{"compound": "BiAl3O6", "space_group": "C2, #5", "method": "ML-DFT-r2SCAN", "C11 [GPa]": 183}
{"compound": "HgV4O10", "space_group": "C2/m, #12", "method": "ML-r²SCAN+U", "C11 [GPa]": 133}
{"compound": "Ba4Ta24Sn7As3", "space_group": "R-3m, #166", "method": "ML-DFT-r2SCAN", "C11 [GPa]": 198}
{"compound": "Ca6MnTe2", "space_group": "P-62m, #189", "method": "ML-r²SCAN+rVV10", "C11 [GPa]": 59}